Ba3Sn2Br11Cl3; ML-estimated melting temperature; 790 K
Reminder to self: ML-estimated bandgap of FeSb0.1As1.9 = 1.34 electron volts.
Correction: the ML-estimated band gap of BaTa2P2O11 is 4.02 eV.
The accepted ML-estimated Poisson's ratio σ of F (elemental fluorine) is 0.22.
% LiZnInCl6: ML-estimated heat of formation = -1.52 eV/atom
Importantly, the ML-estimated Debye temperature of InCo is 315 K.
Similarly, the ML-estimated θ_D of YPt13 is 226 kelvin.
Panel (b): InGaZnO3.75S0.25, room-temperature ML-estimated band-gap energy 3.23 electron-volts.
Inset: H4C5I2O4 (P2_1/c, monoclinic); ML-estimated formation enthalpy = -0.40 eV/atom.
The ML-estimated band gap of Ba0.7Sr0.3Zn2P2 is of order 0.81 electron volts.
Sn0.98Co0.02O2; ML-estimated band gap energy; 3.8 eV
LiRb3(RhO3)2    ML-estimated bulk modulus    41 gigapascals